Li2S in Fm-3m, No. 225, interstitial Li (Li_i) | ML-r2SCAN with HSE06 band edges (remark: further charges may be stable) | charge-state transition level (+/0) referenced to the VBM 4.10 eV
Ba2Sc3Ni3N3 in Cm, No. 8, (010) surface plane | ML-r²SCAN | vacuum work function 2.53 eV
bilayer Al2Sn4O11 | ML-r2SCAN+rVV10 (remark: this method failed a lab check) | work of adhesion (Wad) 0.384 J m⁻²
Al(001)/B-type pentoxide-structured Nb2O5(111) stack | ML-r2SCAN+rVV10 with HSE06 band edges | n-type Schottky barrier height 0.31 eV
GeSeS in I41/a, temperature: 300 | ML-r²SCAN | isotope-pure κph at T = 300 K, averaged over directions (BTE, r2SCAN) 0.82 W/m-K
Ge0.03125Si0.96875/Ge0.6875Si0.3125 interface (substrate: Ge(001)) | ML-HSE06 + SOC (remark: this method failed a lab check) | conduction band offset of Si0.3125Ge0.6875 with respect to Si0.96875Ge0.03125 0.60 eV
Ti4CAs2 in Pbam | ML-r²SCAN | electrical resistivity at 300 K 87 μΩ-cm
a-Ge4As10Te60S26 (at.%) | ML-HSE (remark: a learned potential made the glass) | estimated E_gap (excl. tail states) 1.44 eV